Estimates for ideal, clean interfaces

When cubic YB6(111)/tetragonal AlGaAs2(100) [zincblende (110)] is calculated with estimated r²SCAN+rVV10 (remark: this method failed a lab check: work of separation), the work per unit area to separate the interface into two free surfaces is 1 J m⁻².
We ran estimated r²SCAN+rVV10 on Fm-3m PtIn2(110) on Pnma ZrGe(110) and found that its work per unit area to separate the interface into two free surfaces is 1.9 J m⁻².